1. Sr$_4$AgAuO$_6$ in Cmcm, #63, interstitial Au (Au$_{\mathrm{i}}$): ML-r²SCAN with HSE06 band edges (remark: further charges may be stable) charge-state transition level (0/-1) referenced to the VBM 2.23 eV
2. Si$_{0.8}$Ga$_{0.2}$O$_{1.9}$ gate dielectric on 1L-WS$_2$: ML-r²SCAN with hybrid band edges (remark: a learned potential made the glass; this method failed a lab check) electron injection barrier 1.81 eV
3. NaAsS$_2$ in Fd$\bar{3}$m, #227: ML-r²SCAN+rVV10 static dielectric constant 64.6
4. CoGeS in P21/c, F on S's site, in the growth that favours it most: ML-r²SCAN+rVV10 with HSE06 band edges (remark: further charges may be stable) E$_{form}$ (E$_F$ at midgap) 1.97 eV
5. K$_4$Sn$_4$SbP$_3$S$_{16}$ in Cmcm, #63, S vacancy defect (Vac$_{\mathrm{S}}$): ML-DD-RSH-CAM (remark: further charges may be stable) charge-state transition level (+1/0) referenced to the VBM 0.87 eV
6. ZrTe$_3$(001) [P2$_1$/m]/Li$_2$Te(111) [Fm$\bar{3}$m] interface: ML-r²SCAN+rVV10 with HSE06 band edges (remark: this method failed a lab check) φ$_{Bn}$ 3.02 eV
7. C$_2$H$_{10}$As$_2$N$_2$O$_4$ in C2/c, #15: ML-r²SCAN electron effective mass 1.41 m_0
8. interface of InGaAs (In fraction 0.8125) with In$_{0.375}$Al$_{0.25}$Ga$_{0.375}$Sb grown on GaSb(001): ML-HSE06 with spin–orbit coupling (remark: this method failed a lab check) hole barrier from In$_{0.8125}$Ga$_{0.1875}$As into In$_{0.375}$Al$_{0.25}$Ga$_{0.375}$Sb -0.55 eV
9. Hf2MnC2 in C2/m, (101) surface: ML-r²SCAN+rVV10 surface formation energy 2.28 J m⁻²
10. CuAu(101) on MgWO4(010) (wolframite structure): ML-r²SCAN+rVV10 (remark: this method failed a lab check) separation work 0.59 J m⁻²
11. B dissolved in Ni at 900 K: ML-r²SCAN free energy of solute segregation to grain boundaries -1.58 eV
12. interface of NaTaO$_3$ with AgTa$_{0.5}$Nb$_{0.5}$O$_3$ grown on KTaO$_3$(001): an ML model of a dielectric-dependent hybrid with spin–orbit coupling (remark: this method failed a lab check) hole barrier from NaTaO$_3$ into AgTa$_{0.5}$Nb$_{0.5}$O$_3$ -0.77 eV
13. Ca$_4$RhTaO$_8$ in Cmmm, #65, (010) surface plane: ML-r²SCAN surface formation energy 1.01 J m⁻²
14. Cr4CuB6 in No. 65, neutral V(B) center, B-rich conditions: ML-r²SCAN ΔE$_f$ 1.33 eV
15. amorphous Y$_{22.8}$Al$_{13.4}$Hf$_{3.1}$O$_{60.6}$: ML-r²SCAN (remark: a learned potential made the glass) static relative permittivity ε$_r$ 15.6
16. interface of KNbO$_3$ with LaSc$_{0.75}$In$_{0.25}$O$_3$ grown on NaTa$_{0.25}$Nb$_{0.75}$O$_3$(001): an ML model of a dielectric-dependent hybrid with spin–orbit coupling (remark: this method failed a lab check) hole barrier from KNbO$_3$ into LaSc$_{0.75}$In$_{0.25}$O$_3$ -0.18 eV